Predictions of a model fitted to DFT for real and hypothetical materials (not simulated directly):

- Ra3Al3N5 in C2/c: ML-r²SCAN+rVV10 bulk elastic modulus 86 GPa
- Pd(110)–1L-antimonene interface: ML-r²SCAN+rVV10 rigid work of separation 3.1 J/m2
- BSr3Pd in Pnma, (120) facet: ML-r2SCAN surface energy 0.5 J/m2
- Sn3Se7 in P1: ML-r²SCAN+rVV10 shear modulus 11 GPa
- Ba4Rh5Au2 in P2/m: ML-r2SCAN unscreened plasma frequency 2.5 eV
- NbTe4(100) (P4/mcc) covered by Al(111) (Fm-3m): ML-r²SCAN+rVV10 (remark: this method failed a lab check) W_sep 0.7 J/m2
- Ag(111)–1L-MoTe2 interface: ML-r²SCAN+rVV10 with HSE06 band edges (remark: this method failed a lab check) electron Schottky barrier 0.4 eV
- Mg3Zn8Cd14S25 in P3m1: ML-r2SCAN shear modulus 21 GPa